These calculated values have been blurred a little, so none is exact.

Approximate r²SCAN shift of the band offsets (GaAs less Ge) for substitutional Si on the Ge site at the GaAs/Ge(110) interface (0.73 x 10^14 cm^-2): about -0.01 eV.
[approximate HSE] The shift of the band offsets (AlAs less GaAs) for interstitial H at the AlAs/GaAs(001) interface (1.56 x 10^14 cm^-2) (remark: a nearly equal site gives another shift) is about -0.10 eV.
Applied to Bi incorporated on the As sublattice at the Al0.25Ga0.75As-on-GaAs(001) interface (1.56 x 10^14 cm^-2), approximate r²SCAN gives the shift of the band offsets (Al0.25Ga0.75As less GaAs) as about -0.02 eV.
Our approximate r²SCAN estimate of the shift of the band offsets (AlN less GaN) for B substituting for Al or Ga at the AlN/GaN(0001) interface (0.71 x 10^14 cm^-2) is about 0.02 eV.
Property: shift of the band offsets (In0.5Ga0.5P less GaAs); system: Fe substituting for Ga or In at the In0.5Ga0.5P/GaAs(001) interface (1.56 x 10^14 cm^-2); approximate r²SCAN value: 0.0 eV.
The approximate r²SCAN shift of the band offsets (GaAs less Ge) for substitutional Se on the Ge site at the GaAs/Ge(001) interface (1.55 x 10^14 cm^-2) is 0.4 eV.
Property: shift of the band offsets (AlAs less GaAs); system: Sc substituting for Al or Ga at the AlAs/GaAs(001) interface (1.56 x 10^14 cm^-2); approximate r²SCAN value: 0.0 eV.
Method: approximate HSE; property: shift of the band offsets (Al0.25Ga0.75N less GaN); structure: Fe substituting for Al or Ga at the Al0.25Ga0.75N/GaN(0001) interface (2.85 x 10^14 cm^-2); value: 0.0 eV.
Estimated shift of the band offsets (InAs less GaSb) for B incorporated on the Ga sublattice at the InAs-on-GaSb(001) interface (1.33 x 10^14 cm^-2) (approximate r²SCAN): 0.0 eV.
Our approximate r²SCAN estimate of the shift of the band offsets (In0.5Al0.5As less In0.5Ga0.5As) for Fe in place of Al, Ga or In at the interface of In0.5Al0.5As on In0.5Ga0.5As(001) (1.44×10¹⁴ per cm²) is about 0.0 eV.
When substitutional Fe on the Al, Ga or In site at the In0.5Al0.5As/In0.5Ga0.5As(001) heterointerface (1.44 x 10^14 cm^-2) is treated with approximate r²SCAN, the shift of the band offsets (In0.5Al0.5As less In0.5Ga0.5As) is about 0.0 eV.
Our approximate r²SCAN estimate of the shift of the band offsets (Si less Si0.75Ge0.25) for the Si-on-Si0.75Ge0.25(001) heterojunction with Pb incorporated on an interfacial Ge or Si lattice site (1.66 x 10^14 cm^-2) (remark: the alloy is an ordered stand-in) is 0.0 eV.
When O in place of P at the interface of In0.5Al0.5P on In0.5Ga0.5P(001) (1.55×10¹⁴ per cm²) is treated with approximate r²SCAN, the shift of the band offsets (In0.5Al0.5P less In0.5Ga0.5P) is 0.0 eV.
Applied to P incorporated on the As sublattice at the Al0.5Ga0.5As-on-GaAs(001) interface (1.56 x 10^14 cm^-2), approximate HSE gives the shift of the band offsets (Al0.5Ga0.5As less GaAs) as 0.00 eV.
The approximate r²SCAN data give the shift of the band offsets (In0.5Ga0.5As less InP) for Sc substituting for Ga or In at the In0.5Ga0.5As/InP(001) interface (1.43 x 10^14 cm^-2) as about 0.02 eV.
